Machine-learning estimates, not calculations

## elemental silicon-I, Cu<sub>i</sub>–P<sub>Si</sub> complex
surrogate HSE06 hybrid DFT results
pairing energy (neutral pair from neutral constituents, energy cost of separating the pair): 0.45 eV

## zinc blende gallium monoarsenide in F-43m, cubic, Ti<sub>Ga</sub>–Ge<sub>Ga</sub> complex
ML-predicted HSE06 hybrid DFT results
pairing energy (Fermi energy at the valence band edge, energy cost of separating the pair): -0.29 eV

## 4H-SiC in P63mc, Lu on Si's site next to interstitial C
estimated HSE06 hybrid DFT results
pairing energy ((Lu<sub>Si</sub>–C<sub>i</sub>)<sup>2-</sup> formed from Lu<sub>Si</sub><sup>-</sup> + C<sub>i</sub><sup>-</sup>, energy cost of separating the pair): 0.47 eV

## B4 zinc monoxide, Sn<sub>Zn</sub>–Lu<sub>Zn</sub> complex
surrogate HSE06 hybrid DFT results
pairing energy ((Lu<sub>Zn</sub>–Sn<sub>Zn</sub>)<sup>2+</sup> formed from Lu<sub>Zn</sub><sup>+</sup> + Sn<sub>Zn</sub><sup>+</sup>, energy cost of separating the pair): -0.46 eV

## HfZrO4 in Pc, O on Zr's site next to interstitial O, an ordered alloy
estimated HSE06 hybrid DFT results
remark: shallow levels aren't counted
trap level E<sub>t</sub> − E<sub>v</sub> (0/2-): 2.11 eV

## wurtzite aluminium nitride, Sn<sub>Al</sub>–Sb<sub>Al</sub> complex
ML-HSE06 hybrid DFT results
pairing energy ((Sb<sub>Al</sub>–Sn<sub>Al</sub>)<sup>2-</sup> formed from Sb<sub>Al</sub><sup>-</sup> + Sn<sub>Al</sub><sup>-</sup>, energy cost of separating the pair): 0.62 eV

## monoclinic HfO2 in P21/c, Mo on Hf's site next to Si on Hf's site
surrogate HSE06 hybrid DFT results
pairing energy ((Mo<sub>Hf</sub>–Si<sub>Hf</sub>)<sup>-</sup> formed from Mo<sub>Hf</sub><sup>-</sup> + Si<sub>Hf</sub><sup>0</sup>, energy cost of separating the pair): 0.15 eV

## alpha-quartz silicon(IV) oxide in P3<sub>2</sub>21, trigonal, K<sub>i</sub>–Se<sub>O</sub> complex
estimated HSE06 hybrid DFT results
pairing energy ((Se<sub>O</sub>–K<sub>i</sub>)<sup>2+</sup> formed from Se<sub>O</sub><sup>+</sup> + K<sub>i</sub><sup>+</sup>, energy cost of separating the pair): -0.81 eV

## beta-gallium sesquioxide, Zr<sub>Ga</sub>–C<sub>Ga</sub> complex
ML-HSE06 hybrid DFT results
pairing energy ((C<sub>Ga</sub>–Zr<sub>Ga</sub>)<sup>3+</sup> formed from C<sub>Ga</sub><sup>2+</sup> + Zr<sub>Ga</sub><sup>+</sup>, energy cost of separating the pair): -0.27 eV

## monoclinic ZrO2 in P21/c, In on Zr's site next to interstitial F
ML-predicted HSE06 hybrid DFT results
remark: shallow levels aren't counted
trap level E<sub>t</sub> − E<sub>v</sub> (0/2-): 1.69 eV

## corundum (aluminum(III) oxide), C<sub>i</sub>–La<sub>Al</sub> complex
ML-HSE06 hybrid DFT results
remark: shallow levels aren't counted
trap level E<sub>t</sub> − E<sub>v</sub> (+/0): 3.94 eV

## wurtzite gallium mononitride in P6<sub>3</sub>mc, hexagonal, W<sub>i</sub> diffusion, singly positive
ML-predicted r2SCAN meta-GGA results
migration barrier: 1.13 eV